Surrogate-model predictions

ML-HSE06 predicts that a Mn dopant on a Hf site neighboring a H interstitial defect in monoclinic HfO2 has an E_bind (n-type limit, EF = Ec, energy cost of separating the pair) of -0.45 eV.